Estimates, from a fitted model

Columns: ML-estimated heat of formation [eV/atom]; ML-estimated bulk modulus B [gigapascals]; ML-estimated Debye temperature [K]; ML-estimated highest phonon frequency [cm⁻¹]; ML-estimated Vickers hardness H_V [GPa]
TlK3Cl3F13 is -1.7 15.6 172 640 0.56
Cs3YB2O6 is -2.7 49.9 256 1300 3.94
Ta4.77Te0.8S3.2 is -0.8 118 257 390 5.7
FeCrO4 (P21/c, no. 14) is -1.7 68 466 910 6.9
Ti2Cs2O7 is -2.4 38.7 256 900 2.86
Zn2B2O5 (P-1, no. 2) is -2.3 95 462 1400 7.1
AgAlCl4 is -1.5 13.3 151 480 0.78
SnHf6Er6O23 is -3.7 180 452 790 11.9
ZnO0.75S0.25 is -1.6 117 389 530 3.66
Au3Ba is -0.49 63 143 140 1.68
FeAsF8 is -2.3 17.4 241 800 1.96
RbICl4 is -1.0 10.3 126 320 0.475
TiRb4 is 0.16 3.89 74.5 170 0.225
P21/c Cu3VTe3 is -0.25 41.5 210 270 2.54
GdGe2BN2O4 is -2.0 108 436 1300 8.9
Hf5Sb3 is -0.68 114 212 220 4.70
Pd3Mg2 is -0.62 119 302 280 3.16
IrClO is -0.64 50 212 650 6.0
FeAu2 is 0.03 152 211 190 2.05
TbHCr2O8 is -2.2 84 368 1600 4.42
S5Al3 is -1.3 97 505 460 4.53
Rb2NaYCl6 is -2.5 19.8 208 290 0.68
SnCO4 is -1.7 75 415 1600 5.1
HBrO3 is -0.25 17.3 247 1800 1.77